Machine-learning estimates, not calculations

At the ML-predicted r2SCAN+rVV10 level, Pnma CaH2(001) on P42/mnm SnO2(101) shows an interfacial work of separation of 1.51 J/m2. According to ML-predicted r2SCAN+rVV10, a film of Ti5Te4 (100) (I4/m) on MoO2 (010) (P21/c) has an interfacial work of separation of 0.72 J/m2. At the ML-predicted r2SCAN+rVV10 level, a film of LaInO3 (001) (Pnma) on ZnTe (110) (F-43m) shows an interfacial work of separation of 1.12 J/m2. At the ML-predicted r2SCAN+rVV10 level, In (101) bonded to BeAl2O4 (100) (remark: this method failed a lab check: a work of adhesion's change between two substrates) shows an interfacial work of separation of 1.12 J/m2. According to ML-predicted r2SCAN+rVV10, a film of InTe (100) (Fm-3m) on Ti3AlC2 (0001) (P63/mmc) has an interfacial work of separation of 2.91 J/m2. According to ML-predicted r2SCAN+rVV10, a film of TaB (010) (Cmcm) on ZnS (110) (F-43m) (remark: this method failed a lab check: work of separation) has an interfacial work of separation of 2.55 J/m2. At the ML-predicted r2SCAN+rVV10 level, a film of Lu (10-11) (P63/mmc) on TiSi2 (021) (Cmcm) shows an interfacial work of separation of 3.29 J/m2. At the ML-predicted r2SCAN+rVV10 level, Pm-3n W(100) on Ibam Ba2ZnSb2(010) (remark: this method failed a lab check: work of separation) shows an interfacial work of separation of 2.02 J/m2. According to ML-predicted r2SCAN+rVV10, R-3m PdCoO2(0001) on Pm-3m NdHg(111) has an interfacial work of separation of 4.2 J/m2. At the ML-predicted r2SCAN+rVV10 level, a film of SrF2 (110) (Fm-3m) on KHoS2 (10-14) (R-3m) shows an interfacial work of separation of 0.82 J/m2. According to ML-predicted r2SCAN+rVV10, Pm-3m PaIr3(111) on F-43m AlAs(110) (remark: this method failed a lab check: work of separation) has an interfacial work of separation of 2.52 J/m2. At the ML-predicted r2SCAN+rVV10 level, a film of Zr (10-11) (P63/mmc) on RhTe (10-11) (P63/mmc) shows an interfacial work of separation of 3.98 J/m2.